Cu4LaPd2 (space group P2_1/m, monoclinic) by ML-r2SCAN meta-GGA → permittivity at 633 nm (ε2) 16.8
Ca2CoSO6 (space group P21/c) by ML-r2SCAN+U → universal anisotropy index 0.217
KPbTlF6 (space group P42nm) by ML-r2SCAN meta-GGA → distance to the next valence band 0.023 eV
Se5Si3Yb (space group I4/mmm, tetragonal) by ML-r2SCAN+rVV10 → resistivity times mean free path along best axis 128 ×10⁻¹⁶ Ω m²